Values estimated by a neural network for materials that may not exist.

| Compound | Functional | Remark | Electron injection barrier [eV] |
|---|---|---|---|
| Hf2Au on GaN(10-10) | ML-r²SCAN with HSE06 band edges | this method failed a lab check | 0.62 |
| Er5Ga3/AlGaSb2(001) | ML-r²SCAN with HSE06 band edges | this method failed a lab check; 4f levels left out | 0.21 |
| CoAl/6H-SiC(000-1) | ML-r²SCAN with HSE06 band edges | this method failed a lab check | 0.88 |
| FeGe/InAlAs2(001) | ML-r²SCAN with HSE06 band edges | this method failed a lab check | 0.55 |